## hexagonal Sc3PTe3 [#176], 300 K
ML-r²SCAN+rVV10 results
median speed (heat carriers): 2.04 km/s

## trigonal Sr3P6O6N8 [#147], 300 K
ML-DFT-r2SCAN results
median speed (heat carriers): 2.82 km/s